A fitted model's guesses (not calculations)

| Crystal | Space group | Method | Predicted VBM–CBM gap [eV] |
|---|---|---|---|
| C21H14O2Se | P1 | ML-HSE06 | 3.04 |
| SnGe3Te4 | R3m | ML-GW (G0W0 from HSE06) | 0.51 |
| In4Sb3Se | No. 121 | ML-HSE06 | 0.00 |
| Mg4BaCs2H12 | No. 6 | ML-HSEsol | 3.93 |